According to ML-r2SCAN+rVV10, amorphous Sb28Ge11Te51S10 (remark: a learned potential made the glass) has a Young's modulus of elasticity of 21.0 GPa.
According to ML-r2SCAN+rVV10, glassy C-Si-N-B (18 at.% Si, 11 at.% N and 7 at.% B, balance C, 2.537 g/cm3) (remark: a learned potential made the glass) has a Young's modulus of elasticity of 247 GPa.
At the ML-r2SCAN+U+rVV10 level, Br5Cs3Hg [I4/mcm] shows an effective mass of electrons of 0.62 m₀.
At the ML-HSE06 hybrid DFT level, a C dopant on an As site in Ag6As4H2S11Tl2 [P1] (remark: further charges may be stable) shows an ε(-/0) − Ev of 0.39 eV.
At the ML-r2SCAN, quasi-harmonic to first order level, La4Mn2Pd [R-3m] shows a mean linear thermal expansion coefficient at 300 K from r2SCAN of 12.8 ppm/°C.
According to ML-r2SCAN meta-GGA, GaGd2Hf3N3 [C2/m] has a formation energy per atom of -1.44 eV per atom.
According to ML-r2SCAN+rVV10, glassy Zn0.43Ga0.26Si0.18Sn0.13O1.44 (remark: a learned potential made the glass) has a dens. of 4.97 g/cc.
According to ML-r2SCAN+D3, glassy Se0.4Te0.37As0.16Sb0.07 (remark: a learned potential made the glass) has a formation energy per atom of 0.03 eV per atom.
At the ML-r2SCAN+rVV10 level, Sb(0001) on NiSi(011) (MnP structure) (remark: this method failed a lab check) shows a work of separation W_sep of 0.99 J m-2.
At the ML-r2SCAN meta-GGA level, Ga7In2PtRh4 [Cmm2] shows a plasma energy ħω_p of 4.08 eV.
According to ML-r2SCAN meta-GGA, Ga4O9Tl2 [P3c1] has a predicted bandgap energy of 1.14 eV.
At the ML-r2SCAN meta-GGA level, Mn as a dilute alloying solute in Ge (germanium) [I41/amd] shows a solution energy referenced to the solute's elemental chemical potential of 0.51 eV.